formula & functional & remark & work of separation with slabs frozen at the interface geometry [J/m^2] \\
\hline
Ga3Cu on amorphous HfO2 & ML-r²SCAN & a learned potential made the glass & 0.77 \\